Surrogate-model predictions

formula & method & remark & result \\
\hline
CoAl(110) on PbZrO₃(001) & ML-r²SCAN+rVV10 & this method failed a lab check: work of separation & work of interfacial separation 1.36 J/m^2 \\
Cc Cu2SiS3(010) on R-3c Ba3W2O9(01-12) & ML-r²SCAN+rVV10 & - & work of interfacial separation 0.86 J/m^2 \\
Re(0001) on MgCu₂(111) & ML-r²SCAN+rVV10 & - & work of interfacial separation 4.22 J/m^2 \\
HfB₂(101̄1) on CuCrO₂(112̄0) & ML-r²SCAN+rVV10 & this method failed a lab check: work of separation & work of interfacial separation 2.17 J/m^2 \\
Nb₂GaC(0001) on ThTe(110) & ML-r²SCAN+rVV10 & - & work of interfacial separation 2.89 J/m^2 \\
Pm-3m TbMg(100) on P63/mmc Zr2N2S(0001) & ML-r²SCAN+rVV10 & this method failed a lab check: work of separation & work of interfacial separation 2.57 J/m^2 \\
Hf₅Si₃(101̄0) on HfW₂(110) & ML-r²SCAN+rVV10 & - & work of interfacial separation 6.32 J/m^2 \\
NaMgF₃(101) on CaO(100) & ML-r²SCAN+rVV10 & - & work of interfacial separation 0.76 J/m^2 \\
Pm-3m RbCaF3(110) on Fm-3m PbTe(100) & ML-r²SCAN+rVV10 & - & work of interfacial separation 0.39 J/m^2 \\
CoB(001) on SrO(100) & ML-r²SCAN+rVV10 & this method failed a lab check: work of separation & work of interfacial separation 1.11 J/m^2 \\
V₃Si(100) on MoC(101̄0) & ML-r²SCAN+rVV10 & - & work of interfacial separation 5.18 J/m^2 \\
Rh(111) on Nb(100) & ML-r²SCAN+rVV10 & - & work of interfacial separation 5.26 J/m^2 \\
Pnma P2O5(100) on P213 RuGe(100) & ML-r²SCAN+rVV10 & - & work of interfacial separation 0.39 J/m^2 \\
Pd₇Se₂(001) on BeTe(110) & ML-r²SCAN+rVV10 & this method failed a lab check: work of separation & work of interfacial separation 1.16 J/m^2 \\
Pnma HfSi(110) on Pmmn CuTe(001) & ML-r²SCAN+rVV10 & - & work of interfacial separation 0.89 J/m^2 \\
Cu(100) on MgGeO₃(110) & ML-r²SCAN+rVV10 & this method failed a lab check: work of separation & work of interfacial separation 0.82 J/m^2 \\
Fd-3m NdMg2(111) on Fm-3m Rh(100) & ML-r²SCAN+rVV10 & - & work of interfacial separation 4.21 J/m^2 \\
FeNi₃(100) on Ni₃Se₂(112̄0) & ML-r²SCAN+rVV10 & - & work of interfacial separation 3.66 J/m^2 \\
PbZrO₃(100) on NdS₂(100) & ML-r²SCAN+rVV10 & - & work of interfacial separation 0.88 J/m^2 \\
NdScO₃(001) on Ge(100) & ML-r²SCAN+rVV10 & - & work of interfacial separation 1.28 J/m^2 \\
ZnPtF₆(123̄2) on InGaSb₂(001) [zincblende (100)] & ML-r²SCAN+rVV10 & - & work of interfacial separation 0.98 J/m^2 \\
Ta₂Se₃(101̄) on TaNi₃(100) & ML-r²SCAN+rVV10 & - & work of interfacial separation 1.72 J/m^2 \\
TiAl(101) in contact with rhenium diboride-structured ReB₂(112̄0) & ML-r²SCAN+rVV10 & this method has passed no lab check, and failed one on pairs that react & work of separation (WoS) 4.85 J/m^2 \\
Fm-3m LaS(100) on P4/nmm NdOCl(001) & ML-r²SCAN+rVV10 & this method failed a lab check: work of separation & work of interfacial separation 0.94 J/m^2 \\